Rough figures, taken from calculations and perturbed at random

quartz-type GeO2, Cl interstitial, q = +1 by approximate HSE06 => kinetic barrier to long-range diffusion (along [0 0 1]) 0.9 eV